Zr9Mo4B in P6_3/mmc, no. 194
functional: ML-r2SCAN meta-GGA
N(E_F) including spin-orbit coupling: 0.71 per eV per atom

ScPt2Ge2 in I4/mmm, no. 139
functional: ML-r2SCAN meta-GGA
N(E_F) including spin-orbit coupling: 0.531 per eV per atom